Every entry in this file is a machine-learned estimate of what the listed functional would return, not a calculated or measured result. Some random noise has been added.

The ML-estimated HSE06 neutral-pair binding energy for one S atom in an interstitial position and the O interstitial in adjacent positions in the cuprite Cu2O lattice is 0.9 eV.
If ML-estimated r2SCAN is used for TiSi(110) (FeB structure) covered first with 3.6 H atoms per square nanometre and then with Au(001) (remark: not checked against measurements), the resulting impurity-modified work of separation is about 1.8 J/m2.
If ML-estimated r2SCAN+rVV10 is used for an interface holding a sheet density of 6.6e14 Cl atoms per cm² between Pd(111) and rutile-type OsO2(110) (remark: this method has passed no lab check, and failed one on pairs that react), the resulting work of separation (relaxed, with the impurity staying on whichever surface gives the lower energy) is about 1.2 J/m².
For a system consisting of CaO(001) (rock salt structure) coated with Cu(111), with 5.0e14 C atoms per square centimetre at the boundary (remark: this method failed a lab check: a work of adhesion's change between two substrates), the ML-estimated r2SCAN+rVV10 relaxed work of separation is 1.0 J/m2.
Result for the amorphous SiO2/Si(001) heterointerface hosting a substitutional Se atom (remark: an idealized interface; a learned potential made the glass), ML-estimated r2SCAN level, best-site segregation energy: about -1.2 eV.
The ML-estimated r2SCAN functional places the dopant segregation energy for the B interstitial at the junction of ErAs (rock salt) and Si(001) (remark: an idealized interface) at -3.0 eV.
For reference, the ML-estimated HSE06 binding energy (drop in energy from two distant neutral defects to one neutral pair) for a pair of adjacent defects in Si comprising substitutional Sc and an extra Fe atom between lattice sites is about 2.3 eV.
ML-estimated HSE06 puts the binding energy for a vacant S site adjacent to interstitial Al in zinc-blende ZnS (remark: all defects neutral) at 3.39 eV.
In the case of the Re(0001)/ZnO(10-10) (wurtzite structure) interface after the addition of 6.0 atoms/nm² of Cl (remark: this method failed a lab check: a work of adhesion's change between two substrates), the relaxed separation energy per unit area from ML-estimated r2SCAN+rVV10 is 0.4 J/m2.
The entry for substitutional F on the O site and Sr occupying one Mg site on neighbouring sites in MgO (Fm-3m) records the ML-estimated HSE06 defect binding energy (pair and separate parts all uncharged, positive means bound) as 1.3 eV.
ML-estimated r2SCAN puts the interfacial work of separation for Co(0001) on baddeleyite-type HfO2(111) with 1.4e15 atoms/cm² of Cl where the two meet (remark: not checked against measurements) at 0.57 J/m².
We report the ML-estimated HSE06 binding energy (energy released when two neutral defects form a neutral pair) for a single Mg atom replacing Ge next to an interstitial Li atom in SiGe as 1.61 eV.
As for substitutional Al on the Si site at the Si(110) face beneath a layer of Ta3Sn (relaxed from COD 4123983) (remark: an idealized interface), the segregation energy (energy change on moving the dopant from inside the semiconductor to its most stable interface site) with ML-estimated r2SCAN comes out at -1.34 eV.
The neutral-pair binding energy (positive when the pair is more stable than its separate neutral parts) obtained with ML-estimated HSE06 for Ge (Fd-3m) with an interstitial Ta atom sitting right next to the Re-on-Ge substitution is 2.7 eV.
For an extra Ta atom between lattice sites sitting between the VSi2 film and the Ge(110) surface (remark: an idealized interface), the ML-estimated r2SCAN bulk-to-interface transfer energy (dopant energy at the best interface site minus that in the semiconductor) is -3.28 eV.
